Calculated results with some random noise added

3C-SiC in F4̄3m, no. 216, Ge–vacancy pair moving on the Si sublattice, q = -1, unpaired electrons: 3
functional: approximate r²SCAN
remark: If the spin changes on the way, to 1 unpaired electrons, the barrier in r2SCAN could be as low as 3.52 eV; If the spin changes on the way, to 1 unpaired electrons, the barrier in HSE06 could be as low as 3.47 eV
barrier to long-range migration in three dimensions: 4.03 eV